# Approximate values from a learned model (not first-principles results)

Bi23Ge2SbO40 (space group P1, #1); ML-r²SCAN; hole effective mass 7 m_e
HgMg2Te3(010) surface (space group Cc, #9); ML-r²SCAN+rVV10; ionisation energy 5.9 eV
AgCrTiSe4 (space group Ima2); ML-r²SCAN; electron band mass 0.9 m_e
In8Mg3ZnSe16 (space group P-4m2, #115); ML-r²SCAN+rVV10; shear modulus of elasticity 22 GPa
In3Sb2PO12 (space group I41, #80); an ML model of an optimally tuned hybrid with spin-orbit coupling; predicted energy gap 3.7 eV
ML phosphorene/RhTe2; ML-r²SCAN+rVV10; rigid work of separation 0.3 J m-2
Ga2Cu2TeS3 (space group C2, #5), V_Te center; ML-DD-RSH-CAM (remark: further charges may be stable); acceptor level (0/-) above Ev 1.8 eV
amorphous Ti52Se37Sc11 oxide; ML-r²SCAN (remark: a learned potential made the glass); predicted band gap Eg including band-tail states 2.8 eV
Zn3CaO4(101) surface (space group I41/a, #88); ML-r²SCAN+rVV10; surface energy γ 1.1 J m-2
Au2ZrSc(111) surface (space group Pm, #6); ML-r²SCAN; surface energy γ 1.4 J m-2
BeMgS2 (space group P2/m, #10); ML-HSEsol (remark: without LO-TO splitting); maximum zone-center phonon frequency (no LO-TO splitting) 628 cm^-1
Ti3Ta6Ge8 (space group P-31m); ML-r²SCAN; formation energy per atom -0.5 eV per atom
Na3Sc2SbS6 (space group C2/m), (10-1) surface; ML-r²SCAN+rVV10; surface energy γ 0.5 J m-2
a-SnO2-HfO2 (molar ratio 87:13); ML-r²SCAN with HSE06's shift (remark: a learned potential made the glass; this method failed a lab check); predicted Eg (Tauc) 2.5 eV
H2AgSi2 (space group C2/m, #12); ML-r²SCAN; bare plasma frequency ωpl 3.3 eV
MgTe(10-10)/Ta3N5(001) heterojunction; ML-r²SCAN+rVV10 with HSE06 band edges; valence band offset ΔEv (positive if lower in the substrate) 0.8 eV